Ta4CrC4 (I4/m, #87) was studied in ML-r²SCAN, where its shear modulus equals 169 GPa.
glassy IGTO (In:Ga:Sn = 63:27:10) was studied in ML-r2SCAN+rVV10 (remark: a learned potential made the glass), where its formation energy equals -1.83 eV/atom.
CuCrSbO6 (P4_2nm, #102) (300 K) was studied in ML-r2SCAN+U, where its isotopically pure lattice thermal conductivity equals 14.7 W/(m K).
Within ML-r2SCAN+rVV10 with HSE06 band edges, orthorhombic silver sulfate (001) on top of tetragonal CsAgO(110) is found to have a valence offset (film less substrate) of -1.00 eV.